# Values estimated by a neural network for known or invented materials

[ML-r2SCAN] HfIr5Y4 in P4/mmm: predicted bandgap = 0.0 eV
[ML-r2SCAN+rVV10 with HSE06 band edges] R-3m SnSb2Te4(0001) on Fm-3m Rb2PtCl6(111): hole barrier from the film into the substrate = 2.6 eV
[ML-r2SCANh] Bi2Pt2S7 in Fd-3m (remark: without LO-TO splitting): highest Γ-point phonon frequency = 368 cm-1
[ML-r2SCAN] BAsO4 in P3121: high-frequency dielectric constant = 3.1
[ML-r2SCAN] BiNp in Pm-3m, (211) surface plane: work function φ = 3.7 eV
[ML-r2SCAN] Al2B6Ni20V in F-43m: bulk modulus B_0 = 244 GPa
[ML-r2SCAN+rVV10] Ge2Rb2Se5 in R3: G-modulus = 7 GPa
[ML-r2SCAN] Ac2InTe in Fm-3m, (110) surface plane: surface energy per unit area = 0.5 J/m2
[ML-r2SCAN+rVV10 with HSE06 band edges] Os(0001) on Si2N2O(110) (sinoite structure): electron Schottky barrier = 4.3 eV
[an ML model of a dielectric-dependent hybrid + spin-orbit coupling] interface of β-Al0.75In0.5Ga0.75O3 with β-(InxGa1−x)2O3 (x = 0.25), strained to β-Al0.5Ga1.5O3 (010) (remark: this method failed a lab check): electron barrier from the first layer into the second layer = -0.5 eV
[ML-r2SCAN, averaged at 300 K, over all directions] B2O3 in Ia-3: mean hole effective mass m_h* = 9 mₑ
[ML-r2SCAN with HSE06's shift] glassy (Li₂O)₀.₅₃₈(HfO₂)₀.₄₆₂ (remark: a learned potential made the glass; this method failed a lab check): predicted Tauc gap energy E_T = 5.4 eV
[ML-r2SCAN+rVV10] bilayer CrCuTe2Se6 (remark: this method failed a lab check): W_sep = 0.36 J/m2
[ML-r2SCAN] Gd2La3O20V5 in Cmce, temperature: 300 K: monoisotopic lattice thermal conductivity = 2.1 W/(m·K)
[ML-r2SCAN+rVV10] amorphous In79Si14W7 oxide (remark: a learned potential made the glass): Young's modulus = 96 GPa
[ML-r2SCAN+rVV10 with HSE06 band edges] Pm-3m LuMg(100) on Pm-3m RbCaF3(110), fit 2 (remark: this method failed a lab check): electron Schottky barrier = 1.2 eV
[ML-r2SCAN] LaRe3Pt3Au3 in Pm-3m: formation energy per atom = -0.2 eV per atom
[an ML model of a learned potential] a-Si0.49Y0.4Al0.11O1.745: ρ_mass = 3.6 g/cc
[ML-r2SCAN] BiNaRh in Pnma, (121) surface plane: surface energy per unit area = 0.6 J/m2
[an ML model of a dielectric-dependent hybrid + spin-orbit coupling] interface of β-(InxGa1−x)2O3 (x = 0.125) with β-(AlxGa1−x)2O3 (x = 0.75), strained to β-AlIn0.25Ga0.75O3 (−201) (remark: this method failed a lab check): hole barrier from the first layer into the second layer = 0.5 eV
[ML-r2SCAN] In23Se32 in P1, (100) surface plane: nitrogen adsorption energy calculated with the r²SCAN functional = 1.4 eV
[ML-r2SCAN+rVV10 with HSE06 band edges] Ca(001) on Sr-ended SrZrO3(101) (orthorhombic perovskite structure): electron Schottky barrier = 0.6 eV
[ML-r2SCAN] SrPdAs in Fdd2: electron-phonon resistivity at 300 K = 111 micro-ohm cm
[ML-r2SCAN] AuInMgS2 in P21/m, (10-1) surface plane: chlorine adsorption energy calculated with the r²SCAN functional = -0.5 eV